A fitted model's guesses for real and hypothetical materials (not calculations).

amorphous Si–Y–O–N (30.2 at.% Si, 8 at.% Y, 40.1 at.% O and 21.6 at.% N) was studied in ML-r2SCAN+rVV10 (remark: a learned potential made the glass), where its density equals 3.27 g/cc.
amorphous Ni79B17Mo4 was studied in ML-r2SCAN meta-GGA (remark: a learned potential made the glass), where its density equals 8.66 g/cc.
The (010) surface plane of LaY2GaO6 in Pna2_1 was studied in ML-r2SCAN meta-GGA, where its ionization energy equals 5.79 eV.
P63mc CdSe(10-10) on Fm-3m Ar(110) was studied in ML-r2SCAN+rVV10 with HSE06 band edges, where its valence band discontinuity ΔEv (positive if higher in CdSe) equals 4.95 eV.
The point defect F_i in BiOI in I-4 (in the growth that favours it most) was studied in ML-r2SCAN+rVV10 with HSE06 band edges (remark: further charges may be stable), where its formation energy for EF in the middle of the band gap equals 1.28 eV.
amorphous W–Ti–O (24.62 at.% W, 0.5 at.% Ti and 74.87 at.% O) was studied in ML-r2SCAN+rVV10 (remark: a learned potential made the glass), where its energy of formation from the elements equals -2.22 eV atom⁻¹.
Within ML-r2SCAN with HSE06 band edges, the point defect V_Ba in Ba2In2Te5 in Ima2 (in the growth that favours it most) (remark: further charges may be stable) is found to have a formation energy for EF in the middle of the band gap of 1.15 eV.
I solute in Ru at 500 K was studied in ML-r2SCAN meta-GGA, where its ΔG_seg at grain boundaries equals -1.46 eV.
Within ML-r2SCAN+rVV10, Rh(001) on TiSi(110) (FeB structure) (remark: this method failed a lab check) is found to have an ideal work of separation (W_sep) of 4.91 J/m^2.
Within ML-DFT (PBEsol), ordered Al0.5Ga0.5FeRh6 in C2/m is found to have a predicted band gap of 0.00 eV.
Within ML-r2SCAN meta-GGA, KHgScF6 in Imma is found to have an effective hole mass of 3.18 m₀.
amorphous Si54Ta46 oxynitride with 38% N was studied in an ML model of a learned potential, where its density equals 5.15 g/cc.